Machine-learning estimates, not calculations

Formula & Theory & Remark & Ideal work of separation [J/m2] \\
\hline
Mo$_5$Si$_3$(110) deposited on CoAl(110) & ML-predicted r²SCAN+rVV10 & - & 3.98 \\
Cs$_2$O(10$\bar{1}$4) deposited on CsPbCl$_3$(110) & ML-predicted r²SCAN+rVV10 & - & 0.71 \\
Cd(0001) deposited on B-terminated aluminium diboride-type ScB$_2$(0001) & ML-predicted r²SCAN+rVV10 & this method has passed no lab check, and failed one on pairs that react & 2.15 \\
YB$_6$(111) deposited on Ti$_3$O(0001) & ML-predicted r²SCAN+rVV10 & - & 4.04 \\
CoSi(100) deposited on TaNi$_3$(010) & ML-predicted r²SCAN+rVV10 & - & 4.88 \\
Fm-3m ErSb(100) on P63/mmc Co(10-11) & ML-predicted r²SCAN+rVV10 & - & 2.38 \\
Cu$_3$NbSe$_4$(110) deposited on CdP$_2$(100) & ML-predicted r²SCAN+rVV10 & - & 0.76 \\
Ba$_3$MgNb$_2$O$_9$(11$\bar{2}$0) deposited on BaTiF$_6$(01$\bar{1}$2) & ML-predicted r²SCAN+rVV10 & - & 1.61 \\
Ag(111) deposited on GaF$_3$(0001) & ML-predicted r²SCAN+rVV10 & this method failed a lab check: work of separation & 0.46 \\
Ir$_2$P(111) deposited on Mo$_3$Ga(110) & ML-predicted r²SCAN+rVV10 & - & 4.53 \\
P6/mmm YSi2(10-11) on P63/mmc Ti2AlN(0001) & ML-predicted r²SCAN+rVV10 & - & 3.59 \\
CoPt(101) deposited on Bi$_2$Se$_3$(0001) & ML-predicted r²SCAN+rVV10 & this method failed a lab check: work of separation & 1.16 \\